{"formula": "La3Ga2Bi14O39", "sg": "No. 3", "case": "neutral vacant oxygen site (VO)", "xc": "ML-DFT-r2SCAN", "change of the net moment by a vacancy [μB]": 0.005}
{"formula": "Tl2Ag2GeS4", "sg": "C222", "xc": "ML-DFT-r2SCAN", "largest longitudinal g [mV m/N]": 50}
{"formula": "RhNb3Se6", "sg": "No. 2", "xc": "ML-DFT-r2SCAN", "elastic constant (C11) [GPa]": 148}
{"formula": "Fe(110) on NiGe(011) (MnP structure)", "xc": "ML-r2SCAN+rVV10", "remark": "this method failed a lab check", "work of adhesion (at most twice the metal's surface energy) [J/m²]": 3.17}